Approximate values from a learned model for possibly hypothetical materials (not simulated directly).

β-Al0.75In0.5Ga0.75O3/β-AlGa0.5In0.5O3 heterostructure, (−201) orientation, at the in-plane lattice constant of β-Al0.75Ga1.25O3 by an ML model of a dielectric-dependent hybrid+SOC (remark: this method failed a lab check) → hole barrier from the first layer into the second 0.07 eV
CuGaTe4Cl4 [P21/c] by ML-HSE → estimated band gap 1.67 eV
amorphous Ta16.5Te14.1O69.4 by ML-r2SCAN+rVV10 (remark: a learned potential made the glass) → Young's modulus 68 GPa
Al2FeSbPt4 [I4/mmm] by ML-r²SCAN → plasma frequency 4.63 eV
VTe2 contact to 1L WSi2N4 by ML-r2SCAN+rVV10 → unrelaxed work of separation 0.29 J/m²
GeSeS [I41/a], temperature: 300 by ML-r²SCAN → mean lattice thermal conductivity with one isotope of each element at 300 K by the Boltzmann equation in r2SCAN 0.82 W/(m K)
orthorhombic Ti3N2(114) surface [Immm, No. 71] by ML-r²SCAN → work function 3.15 eV
Ra3LaGe2TeO10 [P-4m2] by ML-r²SCAN → plasma frequency 1.71 eV
Re(10-11) on top of InAs(110) by ML-r2SCAN+rVV10 with HSE06 band edges (remark: this method failed a lab check) → electron barrier -0.54 eV
Ni(110) contact to 1L WS2 by ML-r2SCAN+rVV10 with HSE06 band edges (remark: this method failed a lab check) → electron barrier 0.81 eV
amorphous Si32.1Zr9O12.4N46.5 by ML-r²SCAN (remark: a learned potential made the glass) → static dielectric constant 11.6
rhombohedral CdInPS [R3m, No. 160], indium-site iron (Fe(In)) by an ML model of the study of a defect (r2SCAN+rVV10, against HSE06's band edges) (remark: further charges may be stable) → defect's formation energy in mid-gap, under the growth that favours it 1.37 eV